monolayer SnS2 on ZrSiS
functional: ML-r2SCAN+rVV10 with HSE06 band edges
remark: this method failed a lab check
electron barrier height: 0.26 eV

monolayer WSSe (Se side down) on a TiS2 electrode
functional: ML-r2SCAN+rVV10 with HSE06 band edges
remark: this method failed a lab check
electron barrier height: 2.02 eV

monolayer Bi2Se3 on CoSi2(110)
functional: ML-r2SCAN+rVV10 with HSE06 band edges
remark: this method failed a lab check
electron barrier height: -0.61 eV

monolayer GaTe on Ag(110)
functional: ML-r2SCAN+rVV10 with HSE06 band edges
remark: this method failed a lab check
electron barrier height: 0.39 eV

monolayer ZrSe2 on an In(001) electrode
functional: ML-r2SCAN+rVV10 with HSE06 band edges
remark: this method failed a lab check
electron barrier height: 0.24 eV

monolayer MoS2 on HfSiS
functional: ML-r2SCAN+rVV10 with HSE06 band edges
remark: this method failed a lab check
electron barrier height: 0.66 eV

monolayer PtSe2 on a Re(10-10) electrode
functional: ML-r2SCAN+rVV10 with HSE06 band edges
remark: this method failed a lab check
electron barrier height: 1.52 eV

monolayer PdSe2 on an AuAl2(111) electrode
functional: ML-r2SCAN+rVV10 with HSE06 band edges
remark: this method failed a lab check
electron barrier height: 0.93 eV

monolayer MoS2 on a Ti2CCl2 electrode
functional: ML-r2SCAN+rVV10 with HSE06 band edges
remark: this method failed a lab check
electron barrier height: 0.56 eV

monolayer GeSe on a Bi(0001) electrode
functional: ML-r2SCAN+rVV10 with HSE06 band edges
remark: this method failed a lab check
electron barrier height: 0.96 eV

monolayer WSe2 on a Ru(11-20) electrode
functional: ML-r2SCAN+rVV10 with HSE06 band edges
remark: this method failed a lab check
electron barrier height: 0.87 eV

monolayer GeSe on a VSe2 electrode
functional: ML-r2SCAN+rVV10 with HSE06 band edges
remark: this method failed a lab check
electron barrier height: 1.68 eV